Estimated by a model fitted to DFT

With estimated r2SCAN+rVV10, we obtain for a film of trigonal Ni₂In₃(101̄0) on body-centered tetragonal In(101) a W_sep of 1.93 J m-2.
Calculations on a film of fcc Au(111) on monoclinic Pd₅B₂(201) with estimated r2SCAN+rVV10 yield a W_sep of 2.66 J m-2.
Calculations on a film of rhombohedral Ga₂O₃(101̄1) on cubic K₂PdCl₆(100) with estimated r2SCAN+rVV10 yield a W_sep of 0.33 J m-2.
Calculations on a film of tetragonal MoSi₂(101) on orthorhombic TiGe₂(010) with estimated r2SCAN+rVV10 yield a W_sep of 2.61 J m-2.
With estimated r2SCAN+rVV10, we obtain for a film of WC-type ZrTe(101̄0) on cubic TmMg(100) a W_sep of 2.17 J m-2.
Calculations on P42/mnm Ti2N(111) on Fdd2 Y3Ge5(011) with estimated r2SCAN+rVV10 yield a W_sep of 3.01 J m-2.
With estimated r2SCAN+rVV10, we obtain for P63/mmc Zr3Al3C5(0001) on R-3 CrGeTe3(0001) (remark: this method failed a lab check: work of separation) a W_sep of 1.41 J m-2.
With estimated r2SCAN+rVV10, we obtain for a film of cubic TiN(100) on rhombohedral RbTmO₂(0001) (remark: this method failed a lab check: work of separation) a W_sep of 0.28 J m-2.
Calculations on Be(0001) on Si3N4(0001) (β-silicon nitride structure) with estimated r2SCAN+rVV10 (remark: this method failed its lab check) yield a W_sep of 1.29 J m-2.
Calculations on Cu(111) bonded to Ti-terminated 211 MAX-structured Ti₂SnC(0001) with estimated r2SCAN+rVV10 (remark: this method has passed no lab check, and failed one on pairs that react) yield a W_sep of 4.16 J m-2.
Calculations on a film of orthorhombic antiperovskite Sr₃SiO(100) on cubic NaCl(110) with estimated r2SCAN+rVV10 yield a W_sep of 0.41 J m-2.
Calculations on a film of cubic antiperovskite Ca₃PN(110) on zircon-type GdVO₄(100) with estimated r2SCAN+rVV10 yield a W_sep of 1.05 J m-2.